- tungsten dioxydifluoride (WO2F2) [P2_1/c, monoclinic]: ML-r2SCANh predicted smallest direct gap 4.7 eV
- ordered SrHf0.5Ti0.5N2 [P4/nmm, tetragonal]: ML-DFT (r2SCAN) cohesive energy 5.8 eV per atom
- LiCuNpS3 [Cmcm, orthorhombic], Cu-site vacancy, at the allowed chemical potentials that minimize its formation energy: ML-r2SCAN+rVV10 with HSE06 band edges (remark: further charges may be stable) formation energy at the VBM for charge state -1 1.4 eV
- Fe3Ru9Pt4Rh6 [R3, rhombohedral]: ML-DFT (r2SCAN) ħω_p (intraband, unscreened) 3.3 eV